Estimated by a model fitted to DFT

- zinc-blende SiGe, Fe at an interstitial site with the Fe interstitial as its nearest neighbour, an ordered alloy: ML-estimated HSE06 fixed-charge binding energy for Fe_i(+1) + Fe_i(+1) → Fe_i–Fe_i(+2) 0.1 eV
- BAs, Br_i^-1, zinc-blende: ML-estimated r2SCAN hopping barrier for long-range diffusion 1.48 eV
- monoclinic ZrO2 (P21/c), W at a site normally held by Zr as a nearest neighbour of one N atom in place of a host O atom: ML-estimated HSE06 charge-conserving binding energy for N_O(-1) + W_Zr(0) → N_O–W_Zr(-1) 0.2 eV
- GaN (P63mc), P migration by the interstitial mechanism, wurtzite, charge +5: estimated r2SCAN migration barrier 2.42 eV
- crystalline InGaZnO4, with Ga and Zn ordered in rows, Sr at a site normally held by Ga as a nearest neighbour of one Hf atom in place of a host In atom: surrogate HSE06 pair binding energy (Hf_In(+1) + Sr_Ga(-1) → Hf_In–Sr_Ga(0)) 0.43 eV
- diamond cubic Si, interstitial O paired with interstitial vanadium: estimated HSE06 (remark: shallow levels aren't counted) trap level E$_t$ − E$_v$ (2+/+) 0.22 eV
- SiC (F-43m), interstitial Ba diffusion, 3C, charge +2: ML-estimated HSE06 energy barrier for diffusion (excluding formation) 1.92 eV
- wurtzite ZnO, Na on the Zn site next to a Re atom occupying a Zn site: ML-estimated HSE06 neutral binding energy 3.12 eV
- diamond, Cr interstitial carrying total charge +2: ML-predicted r2SCAN hopping barrier for long-range diffusion 2.58 eV
- zinc-blende GaP, Ca on Ga's site next to Zn on Ga's site: ML-estimated HSE06 pair binding energy at total charge -2 -0.34 eV
- cubic BN, +3 state of the interstitial Cr atom: ML-predicted HSE06 hopping barrier for long-range diffusion 2.49 eV
- beta-Ga2O3 (C2/m), Mo atom occupying a Ga site paired with a missing Ga atom: surrogate HSE06 charge-neutral pair binding energy 4.72 eV
- zinc-blende InP, one Mo atom in place of a host In atom with the P_In substitutional defect as its nearest neighbour: surrogate HSE06 binding energy associated with Mo_In(+1) + P_In(+2) → Mo_In–P_In(+3) -0.26 eV
- InGaAs2, interstitial Cr atom in the +2 charge state, ordered zinc-blende: surrogate r2SCAN migration barrier 0.56 eV
- rock-salt MgO, Sc substituting for Mg as a nearest neighbour of the Ga_Mg substitutional defect: ML-estimated HSE06 (remark: shallow levels aren't counted) transition level for +2/0 relative to the VBM 5.14 eV
- ferroelectric orthorhombic HfO2, C on Hf's site next to Ta on Hf's site: ML-estimated HSE06 (remark: shallow levels aren't counted) -3/-4 thermodynamic level below the CBM 0.91 eV